Crystal; Symmetry; Method; Static dielectric constant
calcium tungsten molybdenum oxide (Ca2WMoO6); P21/c; ML-r2SCAN+U and HSE06; 19
Ce2Ge3O9; P-1; ML-r2SCAN+U and HSE06; 15
O8SbTaTl6; P-1; ML-r2SCAN and r2SCAN+rVV10; 22
barium lead fluoride (Ba2PbF8); P21; ML-r2SCAN and HSE06; 10
rubidium rhenium oxide (Rb4Re2O9); C2/c; ML-r2SCAN0; 7
CaPO3F·2H2O; P-1; ML-r2SCAN and r2SCAN+rVV10; 5.7
zinc manganese telluride (ZnMnTe2); P3m1; ML-r2SCAN and PBEsol+U; 10
B2KNbO6; Pmn21; ML-r2SCAN; 10
AlC4NSi4; R3m; ML-r2SCAN; 9
GeO6RuTi; Pmn21; ML-r2SCAN; 37
Mn6CrO7; P42/mmc; ML-r2SCAN+U and HSE06; 9
Mn2AsF6; P42/mnm; ML-r2SCAN+U and HSE06; 10
BH3Li3N2O9Tl3; R-3; ML-r2SCAN and r2SCAN+rVV10; 13
emplectite BiCuS2; -; ML-r2SCAN and r2SCAN+rVV10; 24
BrMoO4Tl; P-1; ML-r2SCAN; 12
Rb2BaMgSi3Te4S4; P21/m; ML-r2SCAN and HSE06; 9
CCa2O2Sr2; P-3m1; ML-r2SCAN and HSE06; 28
Ge2I2KO12Rb; P6322; ML-r2SCAN; 7
As2Ca5N4Sn2; Pbam; ML-r2SCAN; 20
aluminum tantalum oxide (AlTaO4); Pnna; ML-r2SCAN; 22
GeNa4Se6Si; Cmc21; ML-r2SCAN; 10
lanthanum aluminum telluride (La3AlTe6); P21212; ML-r2SCAN; 19
N4O11Zr4; P-3m1; ML-r2SCAN; 17
Sn(SeO4)2·2H2O; P21/c; ML-r2SCAN and r2SCAN+rVV10; 6.3